Estimates, from a fitted model

# ML-estimated bandgap [eV]; ML-estimated Vickers hardness [GPa]
AgCeBaS3: 2.1, 2.2
EuCd0.6Zn1.4P2: 1.3, 4.7
KB7Se11 (space group Cmce): 2.4, 3.4
MgCd1.9Hg0.1ZnTe4: 1.9, 1.2
Ce2S0.04Se0.96O2: 2.3, 5.8
Ge0.49Sn0.51Se: 1.0, 1.0
Cd3Tb2S2Cl8: 4.0, 1.0
TlSbSeS: 1.3, 0.36